Estimates, from a fitted model

# ML-estimated atomic volume of K2UAg2Te4: 31.4 Å³ per atom
The ML-estimated mean atomic volume of UGa2Cu2 is usually quoted as 17.03 Å³.